The (100) surface of TbGa (Cmcm) was studied in ML-r2SCAN, where its WF equals 2.85 eV.